# A fitted model's guesses for known or invented materials (not first-principles results)

compound; symmetry; theory; reflectance (dip in reflectance) [%]
TiCo3; Pm-3m; ML-r²SCAN; 58